ML-r2SCAN meta-GGA gives Au₇Rb₃ in #65 a DOS at the Fermi level of 0.181 per eV per atom.

ML-r2SCAN+rVV10 gives Ag₂AlO₄Sc in #82 an estimated direct-gap volume deformation potential aV of -0.59 eV.

ML-r2SCAN meta-GGA gives V9Os3Fe4 in P4mm an absolute spin polarisation at the Fermi level of 17.6 %.

ML-HSE06 hybrid DFT gives GeMg₁₅P₃₂Sn₁₆ in #82 an estimated Eg^dir (with SOC) of 1.13 eV.